Machine-learning estimates, not calculations

Crystal, Space group, Case, Functional, Result
wurtzite GaN, "P6_3mc, no. 186", Zn at the Ga position next to Ge at the Ga position, surrogate HSE, pair binding energy (isolated defects minus complex) for Ge_{Ga}• + Zn_{Ga}′ ⇌ (Ge_{Ga}–Zn_{Ga})× 0.52 eV
diamond cubic Si, -, vanadium in an interstitial position next to substitutional Ge, estimated HSE, pair binding energy (isolated defects minus complex) for neutral pair from neutral constituents 0.03 eV